ML estimates for real and hypothetical materials

With ML-r2SCAN, we obtain for the (001) facet of BaMgCdTe3 in No. 63 an ionization energy of 5.19 eV.